# Machine-learning estimates for possibly hypothetical materials (not calculations)

We ran ML-HSE06 on tetragonal Bi3CoO5 (space group I4/mcm, #140) and found that its high-frequency dielectric constant is 6.47. When GaN(000-1) with an YAg overlayer is calculated with ML-r²SCAN with HSE06 band edges (remark: this method failed a lab check), the Schottky barrier height for electrons is 0.48 eV. We ran ML-r²SCAN+rVV10 on Sn(100) on Li3PO4(110) (lithiophosphate structure) (remark: this method failed a lab check) and found that its work of separation is 0.30 J m-2. We ran ML-r²SCAN+rVV10 on orthorhombic K3SbS4 (space group Cmc2_1, #36) and found that its average LTC at 300 K excluding isotope scattering, from r2SCAN Boltzmann transport calculations is 0.45 W m⁻¹ K⁻¹. We ran ML-r²SCAN with HSE06 band edges on the point defect Si(Ga) in monoclinic Ag2Ga2SeS3 (space group C2, #5) (remark: further charges may be stable) and found that its trap level Et − Ev (0/+1) is 2.02 eV. We ran ML-HSE06+SOC on the In0.375Ga0.625As0.8125Sb0.1875–AlAs heterointerface on Si0.5Ge0.5(110) (remark: this method failed a lab check) and found that its valence band offset Ev(In0.375Ga0.625As0.8125Sb0.1875) − Ev(AlAs) is 1.08 eV. We ran ML-r²SCAN+U on CdCoSnO4 (space group Imma) and found that its estimated energy band gap is 1.01 eV. We ran ML-r2SCAN on a neutral Ge vacancy in BaPdGe3 (space group I4mm) (Ge-rich) and found that its E_f is 1.04 eV. We ran ML-r2SCAN on monoclinic Sr8Zr3TiSnGe3S20 (space group C2/c, #15) and found that its high-frequency dielectric constant is 7.74. We ran ML-r²SCAN+rVV10 on triclinic ThMgH2Br4 (space group P1, #1) and found that its estimated energy band gap is 3.83 eV. When monoclinic Mn2SiO4 (space group C2/m, #12) is calculated with ML-r²SCAN+U and HSE06, the high-frequency dielectric constant is 3.38. We ran ML-r2SCAN on Re on top of amorphous HfO2 (remark: a learned potential made the glass) and found that its unrelaxed work of separation is 2.69 J m-2.